compound & symmetry & system & functional & remark & result \\
\hline
YCN2Cl & P21/m, monoclinic & - & ML-r²SCANh & - & clamped-ion dielectric permittivity ε(∞) 3.99 \\
MgCAlSiN4 & I-4, tetragonal & - & ML-HSE06 & - & predicted Eg 2.79 eV \\
LaBi2Na3S6 & C2/m, monoclinic & - & ML-r²SCAN+rVV10 & - & formation energy -1.31 eV atom⁻¹ \\
Sr3CoC3N3 & P63/m, hexagonal & hydrogen at an interstitial site (H_{i}), optimal growth conditions for forming the defect & ML-r²SCAN with HSE06 band edges & further charges may be stable & defect formation enthalpy with the Fermi energy at midgap 0.75 eV \\
Sn2Sr3Rb4Br9Cl5(021) surface & C2/m, monoclinic & - & ML-r²SCAN+rVV10 & - & surface formation energy 0.23 J/m² \\
Sr2Si2O5(OH)2·H2O & Fdd2 & - & ML-r2SCAN & without LO-TO splitting & ω_max(Γ) 3192 cm-1 \\
amorphous (SiO2)0.49(GeO2)0.28(HfO2)0.13(TiO2)0.1 & - & - & ML-r²SCAN+rVV10 & a learned potential made the glass & modulus of elasticity in tension 61 GPa \\
K2Sn(OH)6 & R-3 & - & ML-HSE06 & - & predicted Eg 5.67 eV \\
ScFe9Ge7 & C2/c & (130) surface & ML-r2SCAN & - & adsorption energy of NH3 calculated with the r²SCAN functional -1.21 eV \\
Pt2Co3Ti9Hf4 & P63/mmc, hexagonal & - & ML-r2SCAN & - & Drude plasma frequency 1.76 eV \\
ordered In0.125Al0.875N & Cm, monoclinic & vanadium-for-indium substitution & ML-HSE06 & further charges may be stable & (0/-1) charge transition level above the VBM 4.06 eV \\
VAgCs2Se4 & Fddd, orthorhombic & neutral missing selenium atom (Va_{Se}), Se-rich growth conditions & ML-r²SCAN+rVV10 & - & formation energy E_f 2.63 eV \\
HfAgCsSe3(11-1) surface & P21/m, monoclinic & - & ML-r2SCAN & - & ionization potential 3.58 eV \\
VTeSeO6 & P-31c, trigonal & - & ML-HSE06 & - & predicted Eg 1.65 eV \\
tetragonal BaHfN2(001) grown on rhombohedral GaBO3(10-14) & - & - & ML-r²SCAN+rVV10 with HSE06 band edges & - & VBO (BaHfN2 relative to GaBO3) 5.20 eV \\
Si2N2O(010) (sinoite structure)–Re(0001) interface & - & - & ML-r²SCAN+rVV10 with HSE06 band edges & - & φBn 4.10 eV \\
In2MgSr2N4(211) surface & P21/c, monoclinic & from the bulk band edges & ML-HSE06 & - & ionization potential 3.82 eV \\
AlScBa2S5 & Cmc21, orthorhombic & at a temperature of 300 K & ML-r²SCAN+rVV10 & - & lattice thermal conductivity without isotope scattering 2.81 W/m-K \\
In2CuSi2N5(10-14) surface & R-3m, rhombohedral & - & ML-r2SCAN & - & surface formation energy 1.18 J/m² \\
SrGe2Sb2 & Pnma, orthorhombic & - & ML-r²SCAN+rVV10 & - & modulus of rigidity 22.0 GPa \\
Mo14V14O76Te & P1, triclinic & - & ML-r²SCAN+rVV10 & - & formation energy -2.22 eV atom⁻¹ \\
a-SiO2/a-HfO2 interface with Sr–Eu oxide interlayer (cation ratio 75:25) & - & - & ML-r2SCAN & a learned potential made the glass; this method failed a lab check; the HfO2 is largely crystalline & Vt shift -1.008 V \\
InAsP (P content 6.25%)/AlGaSb (Al content 18.75%) heterojunction, (001) orientation, at the in-plane lattice constant of InP & - & - & ML-HSE06+SOC & this method failed a lab check & CBO (Al0.1875Ga0.8125Sb relative to InAs0.9375P0.0625) 1.04 eV \\
amorphous Al0.56Si0.44O1.405N0.21 & - & - & ML-r²SCAN+rVV10 & a learned potential made the glass & modulus of elasticity in tension 127 GPa \\